# Properties predicted by machine learning for materials that may not exist (not simulated directly)

compound	symmetry	theory	remark	result
Au(100) on CoO(100)	-	ML-r2SCAN+rVV10 with HSE06 band edges	this method failed a lab check	n-type Schottky barrier 2.25 eV
EuAlCl<sub>5</sub>	Immm	ML-HSE06	-	predicted VBM–CBM gap 3.80 eV
Ca(111) on Pb-ended PbTiO3(100) (tetragonal perovskite structure)	-	ML-r2SCAN+rVV10 with HSE06 band edges	-	n-type Schottky barrier 0.49 eV
Pd(100)–1L GeS interface	-	ML-r2SCAN+rVV10 with HSE06 band edges	this method failed a lab check	n-type Schottky barrier 0.99 eV